Approximate values: calculated results with some random noise added.

Evaluating the electron barrier for Sb$_2$Te$_3$(0001) covered by CuAl$_2$(110) (remark: this method failed a lab check: a barrier's change between two metals on one substrate) with approximate r2SCAN+rVV10 with HSE06 band edges gives -0.20 eV.
In this work, the electron barrier for Re2P on Ge(001) (remark: this method failed its lab check) at the approximate r2SCAN with HSE06 band edges level is about 0.7 eV.
For TiGe2 on AlGaSb2(110) (remark: this method failed a lab check: a barrier's change between two contacts on one III–V crystal; this method failed a lab check: a barrier's change between two nitrides or other such compounds on Si or Ge), approximate r2SCAN with HSE06 band edges gives the electron barrier as about 0.84 eV.
The electron barrier obtained with approximate r2SCAN+rVV10 with HSE06 band edges for hexagonal MoS$_2$(0001) covered by FePt(101) (remark: this method failed a lab check: a barrier's change between two metals on one substrate) is about 0.50 eV.
According to approximate r2SCAN with HSE06 band edges, the electron barrier for a film of Nb on AlGaN$_2$(10-10) (remark: this method failed its lab check) equals about 1.4 eV.
Density functional theory with approximate r2SCAN with HSE06 band edges puts the electron barrier for a film of Pt$_2$Ge on InGaAs$_2$(110) (remark: this method failed a lab check: a barrier's change between two contacts on one III–V crystal; this method failed a lab check: a barrier's change between two nitrides or other such compounds on Si or Ge) at -0.1 eV.
For I41/amd WB(001) on P-3m1 SrZn2As2(0001) (remark: this method failed a lab check: a barrier's change between two metals on one substrate), approximate r2SCAN+rVV10 with HSE06 band edges gives the electron barrier as 0.14 eV.
The electron barrier obtained with approximate r2SCAN with HSE06 band edges for a film of Ti$_5$Si$_3$ on Si(110) (remark: this method failed its lab check) is 0.3 eV.
Going by approximate r2SCAN with HSE06 band edges, the electron barrier for a film of V$_3$Sb on InP(110) (remark: this method failed its lab check) should be about 0.3 eV.
The approximate r2SCAN with HSE06 band edges value of the electron barrier for a film of PdIn on AlN(0001) (remark: this method failed its lab check) is 2.34 eV.
For the electron barrier of amorphous Si0.9Pr0.1O1.95 on GaN (remark: a learned potential made the glass; this method failed a lab check: barrier for electrons; 4f levels left out), approximate r2SCAN with hybrid band edges yields about 3.4 eV.
